Machine-learning estimates, not calculations

Q: What does estimated r2SCAN+rVV10 give for Hf(0001) on a MoC(10−11) (tungsten carbide type) substrate (remark: this method has passed no lab check, and failed one on pairs that react)?
A: The work of interfacial separation per unit area is 4.57 J/m².

Q: What does estimated r2SCAN+rVV10 give for Ba2ZnSb2(010) [Ibam] on BaBr2(100) [Pnma]?
A: The interface separation energy is 0.44 J/m².

Task: estimate the estimated r2SCAN+rVV10 result for Li(110) on a WO3(010) (monoclinic tungsten trioxide type) substrate (remark: this method failed a lab check: a work of adhesion's change between two substrates).
Answer: work of interfacial separation per unit area 2.69 J/m²

Q: What does estimated r2SCAN+rVV10 give for CaTi2O4(021) [Cmcm] on Li2PdO2(001) [Immm] (remark: this method failed a lab check: work of separation)?
A: The interface separation energy is 3.89 J/m².